ML-r2SCAN+rVV10 and r2SCAN gives monoclinic HgBeTe2 (space group Cm) a largest longitudinal g of 18 mV m/N.
ML-r²SCAN predicts that Bi6TiO8(PO4)2 (space group C2) has a largest longitudinal g of 51 mV m/N.
ML-r2SCAN and HSE06 gives cubic AgAlCo4Se8 (space group F-43m) a largest longitudinal g of 10 mV m/N.
ML-r2SCAN+rVV10 and r2SCAN gives tetragonal BiAlP2 (space group I-42d) a largest longitudinal g of 24 mV m/N.
ML-PBEsol+U predicts that ZrSeO4 (space group I41md) has a largest longitudinal g of 47 mV m/N.
ML-r2SCAN and HSE06 gives monoclinic Gd11Al5O24 (space group C2) a largest longitudinal g of 14 mV m/N.
ML-r2SCAN+U+rVV10 and HSE06 predicts that rhombohedral CrO(ORb) (space group R3m) has a largest longitudinal g of 25 mV m/N.
ML-r2SCAN+rVV10 and r2SCAN gives MgCdSe2 (space group I-42d) a largest longitudinal g of 77 mV m/N.
ML-r2SCAN+rVV10 and r2SCAN predicts that H10C22Cl3F3 (space group P2) has a largest longitudinal g of 111 mV m/N.
ML-r²SCAN gives trigonal Nb2Rh2AlSb (space group P3m1) a largest longitudinal g of 12 mV m/N.
ML-r²SCAN gives SiGeAs8O24 (space group C2) a largest longitudinal g of 35 mV m/N.
ML-r²SCAN gives rhombohedral Zn3GaBSe6 (space group R3) a largest longitudinal g of 23 mV m/N.